Values estimated by a neural network (not simulated directly).

When Pt2Ir5Ni3Co5Cr3Nb2 (Pmm2, #25) is calculated with ML-r2SCAN, the energy of formation is -0.2 eV/atom.